ML-DFT-HSE06 predicts that N-site C in BaHfN2 (P4/nmm) (remark: further charges may be stable) has a (-1/0) thermodynamic transition level above the valence band edge of 0.8 eV.